Surrogate-model predictions

crystal	system	functional	migration barrier [eV]
monoclinic hafnium oxide	vacancy-assisted diffusion of substitutional As on Hf sites, triply negative	estimated r2SCAN meta-GGA	3.54